Predictions of a model fitted to DFT (not calculations):

α-W (110)/HgI2 (001) interface, lattice match 2 by ML-r²SCAN+rVV10 => interface dipole Δ -0.06 eV
MgIn2S4 (100)/KErS2 (0001) interface by ML-r²SCAN+rVV10 => interface dipole Δ 3.00 eV
P-3m1 La2O3(01-11) on Pnma LaScO3(100) by ML-r²SCAN+rVV10 => interface dipole Δ -0.62 eV
Al4C3 (0001)/MgIn2S4 (100) interface by ML-r²SCAN+rVV10 => interface dipole Δ -1.15 eV
ZnV2O6 (001)/RuSi (110) interface by ML-r²SCAN+rVV10 => interface dipole Δ -0.35 eV
Ba2PCl (0001)/InSe (0001) (P63/mmc) interface by ML-r²SCAN+rVV10 => interface dipole Δ -0.40 eV
I-42d AgInS2(101) on Fm-3m GeTe(110) by ML-r²SCAN+rVV10 => interface dipole Δ 0.52 eV
P63/mmc Be(10-10) on R-3m LaSb5O12(10-14) by ML-r²SCAN+rVV10 => interface dipole Δ 0.29 eV
Pnma LaLuO3(100) on Pm-3m LaAlO3(110) by ML-r²SCAN+rVV10 => interface dipole Δ -0.71 eV
cubic CsPbBr3 (100)/Mg3NF3 (100) interface by ML-r²SCAN+rVV10 => interface dipole Δ 0.88 eV
SnS (100)/BaSrTi2O6 (100) [perovskite (110)] interface by ML-r²SCAN+rVV10 => interface dipole Δ 0.33 eV
Ru (10-10)/Cu3NbSe4 (100) interface by ML-r²SCAN+rVV10 => interface dipole Δ 0.29 eV
TeO3 (01-12)/CdTe (110) interface by ML-r²SCAN+rVV10 => interface dipole Δ 2.96 eV
PbTe (110)/Li3As (0001) interface by ML-r²SCAN+rVV10 => interface dipole Δ 1.27 eV
R-3c LaAlO3(10-14) on Amm2 BaTiO3(010), fit 2 by ML-r²SCAN+rVV10 => interface dipole Δ 0.51 eV
fcc Co (110)/Si (110) interface by ML-r²SCAN+rVV10 => interface dipole Δ -0.44 eV